Approximate values from a learned model for possibly hypothetical materials (not first-principles results):

Calculations on Pt2CrSn (space group P4/mmm, #123) with ML-DFT (r2SCAN) yield a plasma frequency ωp of 3.80 eV.